All results below come from a machine-learned surrogate that estimates what the named method would give; none is a calculation or measurement. Some random noise has been added.

With the estimated r2SCAN functional, the interface segregation energy for the Pt2Ge/Si(111) interface with one Zr atom in an interstitial position (remark: an idealized interface) works out to -2.53 eV.
The estimated r2SCAN result for the interfacial segregation energy of the PdSi/Ge(111) interface with interstitial O (remark: an idealized interface) is -0.85 eV.
For an interstitial Ni atom located at the Ge(001)/GdSi2 boundary (remark: an idealized interface), the estimated r2SCAN segregation energy per atom (most stable interface position minus a position inside the semiconductor) is -2.41 eV.
For the bulk-to-interface transfer energy (dopant energy at the best interface site minus that in the semiconductor) of the Ga-on-Ge substitution in the interfacial region of alpha-FeSi2/Ge(001) (remark: an idealized interface), estimated r2SCAN yields -0.58 eV.
In the case of a substitutional Bi atom at the interface that SiGe(001) forms with alpha-FeSi2 (tetragonal) (remark: an idealized interface), the segregation energy (minimum dopant energy over interface sites minus its energy within the semiconductor) from estimated r2SCAN is -0.9 eV.
Estimated r2SCAN | the vanadium interstitial at the Na/Ge(110) interface (remark: an idealized interface) | segregation energy (energy change on moving the dopant from inside the semiconductor to its most stable interface site) | -2.6 eV
Property: segregation energy (final minus initial energy as the dopant leaves the semiconductor interior for the best interface site); system: C at an interstitial site at the buried interface of HfSn-covered Si(001) (remark: an idealized interface); estimated r2SCAN value: -2.3 eV.
At the estimated r2SCAN level, the segregation energy (dopant energy at the best interface site minus that inside the semiconductor) for Be on the Si sublattice where amorphous In0.9P0.1O1.6 meets Si(001) (remark: an idealized interface; a learned potential made the glass) is about -2.3 eV.
Applied to the Hf interstitial at the interface of Mg on SiGe(001) (remark: an idealized interface), estimated r2SCAN gives the segregation energy (energy change on moving the dopant from inside the semiconductor to its most stable interface site) as about -2.6 eV.
The segregation energy (final minus initial energy as the dopant leaves the semiconductor interior for the best interface site) that estimated r2SCAN assigns to one Be atom in place of a host Si atom at the buried interface of CoSi2-covered Si(111) (remark: an idealized interface) is -1.33 eV.
Based on estimated r2SCAN, the solute segregation energy (energy with the dopant at its preferred interface site less that with it in the semiconductor) for substitutional In on the Si site at the Si(001) face beneath a layer of Nb3Ge (remark: an idealized interface) is estimated at about -1.8 eV.
Based on estimated r2SCAN, the segregation energy (final minus initial energy as the dopant leaves the semiconductor interior for the best interface site) for amorphous Hf2La2O7 on Si(001) with the Al_i defect at the interface (remark: an idealized interface; a learned potential made the glass) is estimated at -4.1 eV.
The solute segregation energy (energy with the dopant at its preferred interface site less that with it in the semiconductor) for the Ga_Ge substitutional defect at the interface that Ge(110) forms with ZrC (rock salt) (remark: an idealized interface), according to estimated r2SCAN, is -0.21 eV.
For the interface segregation energy (lowest-energy interface site minus semiconductor bulk site) for interstitial Na at the interface that Si(001) forms with Ti (remark: an idealized interface), the estimated r2SCAN value is -2.4 eV.
The entry for an interstitial C atom at the interface between YGa6 and SiGe(001) (remark: an idealized interface) records the estimated r2SCAN bulk-to-interface segregation energy as -1.97 eV.
With estimated r2SCAN, the minimum segregation energy (interface minus semiconductor interior, at the most favourable site) for the N_i defect at the buried interface of amorphous Tm0.7Al0.3O0.91N0.39-covered SiGe3(001) (remark: an idealized interface; a learned potential made the glass) is -0.4 eV.
The segregation energy (best interface site versus semiconductor bulk, negative values favour pile-up) obtained with estimated r2SCAN for B on a host lattice site at the junction of Sc2Pt and Si(110) (remark: an idealized interface) is about -0.5 eV.
Evaluating the interfacial segregation energy (energy at the preferred interface site, taking the semiconductor interior as zero) for the Pt interstitial at the junction of Hf2Cu (relaxed from COD 1524980) and Si(110) (remark: an idealized interface) with estimated r2SCAN gives about -2.8 eV.
